Machine-learning estimates for known or invented materials.

We ran ML-r²SCAN on C4H7InO5 (space group P-1, #2) and found that its mean electron mass is 2.02 m_e.
We ran ML-r²SCAN on RbH2AsO4 (space group P21) and found that its mean electron mass is 0.54 m_e.
When SrPdS2 (space group Cmcm, #63) is calculated with ML-r²SCAN, the mean electron mass is 0.46 m_e.
When Mg2Si2SnSb4O13 (space group P21, #4) is calculated with ML-r²SCAN+rVV10, the mean electron mass is 1.12 m_e.
When LiScS4O14 (space group Cc, #9) is calculated with ML-r²SCAN, the mean electron mass is 19.9 m_e.
When Ca5IBr4F5 (space group P4/n, #85) is calculated with ML-r²SCAN, the mean electron mass is 0.82 m_e.
When Ca3PbTe4 (space group Pmmm, #47) is calculated with ML-r²SCAN+rVV10, the mean electron mass is 0.266 m_e.
We ran ML-r²SCAN+U+rVV10 on Cs3W2NCl10 (space group I4/mmm, #139) and found that its mean electron mass is 3.2 m_e.
We ran ML-r²SCAN+rVV10 on Lu9As3OsSe11 (space group I4132, #214) and found that its mean electron mass is 0.58 m_e.
We ran ML-r²SCAN on GdScAl2O6 (space group Pmc21, #26) and found that its mean electron mass is 11.2 m_e.
When Cs4Ge(P2S6)2 (space group C2/c) is calculated with ML-r²SCAN+rVV10, the mean electron mass is 2.44 m_e.
When Rb5LiSb2 (space group P63/mmc) is calculated with ML-r²SCAN+rVV10, the mean electron mass is 0.190 m_e.
When warwickite MgScO(BO3) is calculated with ML-r²SCAN+rVV10, the mean electron mass is 3.0 m_e.
We ran ML-r²SCAN on K4Sn3F10 (space group I4/mmm, #139) and found that its mean electron mass is 0.74 m_e.
When BaDy2MnO5 (space group Pnma, #62) is calculated with ML-r²SCAN+U, the mean electron mass is 1.35 m_e.
When ZnBe(CN2)2 (space group I-42d, #122) is calculated with ML-r²SCAN, the mean electron mass is 1.05 m_e.
We ran ML-r²SCAN+rVV10 on BOF (space group Pm) and found that its mean electron mass is 0.68 m_e.
When KZnF3 (space group P63/mmc, #194) is calculated with ML-r²SCAN, the mean electron mass is 0.51 m_e.
We ran ML-r²SCAN+rVV10 on Mo3AsCl3F15 (space group P1, #1) and found that its mean electron mass is 25.5 m_e.
We ran ML-r²SCAN on MgSnTeO6 (space group P312, #149) and found that its mean electron mass is 0.35 m_e.
When CaLa2ZrO6 (space group R3, #146) is calculated with ML-r²SCAN, the mean electron mass is 2.8 m_e.
We ran ML-r²SCAN on Cu2MnHfS4 (space group I-42m, #121) and found that its mean electron mass is 1.29 m_e.
We ran ML-r²SCAN+D4, without spin-orbit coupling, over all directions on Cd5Se2S4 (space group P21/m, #11) and found that its mean electron mass is 0.217 m_e.
When Sr6Ga2TiO12 (space group C2/m, #12) is calculated with ML-r²SCAN, the mean electron mass is 2.8 m_e.